Approximate values from a learned model for possibly hypothetical materials (not calculations)

tetragonal MgGa2SnP4 (space group I-42m, no. 121) by ML-r²SCAN -> E_f -0.4 eV per atom
C2/c Ta6S(10-1) on Fm-3m CdSe(100) by ML-r2SCAN+rVV10 (remark: this method failed a lab check) -> W_sep 2.3 J/m^2
orthorhombic MgBe2Se3(100) (space group Cmc21, no. 36) by ML-r²SCAN -> Ead of H using r²SCAN 1.9 eV
NiTh4N4 (space group I4/mmm), neutral N vacancy, N-rich by ML-r²SCAN -> E_f 3.8 eV
hexagonal Ta2AlC(0001) (space group P63/mmc, no. 194) by an ML model of the study of adsorption in HSE06+D4 (starting from r2SCAN+rVV10's structures) -> HSE06+D4 adsorption energy of carbon 0.8 eV
triclinic CaCoAs(010) (space group P-1, no. 2) by ML-r²SCAN -> electron work function 2.9 eV
lanthanum strontium oxide glass (Sr/(La+Sr) = 0.13) by ML-r2SCAN+rVV10 (remark: a learned potential made the glass) -> formation energy per atom -3.6 eV per atom
monoclinic CaSi2O6 (space group C2/m, no. 12) by ML-r2SCAN+U -> mh* 4 m_e